Neural-network predictions for possibly hypothetical materials (not simulated directly)

formula  space group  case  theory  remark  result
Ra3Hf2ZrO9  P-3m1, No. 164  at 300 K  ML-DFT (r2SCAN)  -  isotopically pure lattice thermal conductivity 6 W/(m K)
CaTl2Si4O12  C2, No. 5  -  ML-r²SCAN+U and HSE06  -  electronic permittivity 3.2
AgNbO3/LaGaO3 on SrTiO3(001)  -  -  an ML model of a dielectric-dependent hybrid with spin–orbit coupling  this method failed a lab check  hole barrier from the first layer into the second 1.0 eV
amorphous Sn29Sb10Se61  -  -  ML-DFT (r2SCAN)  a learned potential made the glass  static dielectric constant 29
Al4SnSe7  Pc, No. 7  arsenic on the selenium site (As_Se), in the growth that favours it most  ML-r²SCAN+rVV10 with HSE06 band edges  further charges may be stable  formation energy with Fermi level in mid gap 0.6 eV
interface of AlAs with In0.5Al0.5As0.625P0.375 on GaAs(001)  -  -  ML-HSE06 with spin–orbit coupling  this method failed a lab check  electron barrier from the first layer into the second 0.1 eV
Ca2TmScTa2O10  P4/mmm, No. 123  oxygen-site vacancy (V_O), in the growth that favours it most  ML-r²SCAN with HSE06 band edges  further charges may be stable  formation energy with Fermi level in mid gap -1.6 eV
SrCo  P6_3/mmc, No. 194  -  ML-DFT (PBEsol)  -  resistivity at 300 K 22 μΩ cm
Na2Ge3Se4  C2/m, No. 12  -  ML-r²SCAN+rVV10  -  estimated band gap 0.8 eV
a-Al-Nb-Ti-Ta-O (cation ratio Al:Nb:Ti:Ta = 32:28:23:17)  -  -  ML-r²SCAN with HSE06's shift  a learned potential made the glass; this method failed a lab check  estimated Tauc gap 4.3 eV
a-SiO2/a-HfO2 interface with Ag–Na oxide interlayer (cation ratio 75:25)  -  -  ML-DFT (r2SCAN)  a learned potential made the glass; this method failed a lab check; the HfO2 is largely crystalline  threshold shift -1.14 V
Cs7RbCa4Cl16  P-4m2, No. 115  -  ML-r²SCAN+rVV10  -  hole mass 6 m_e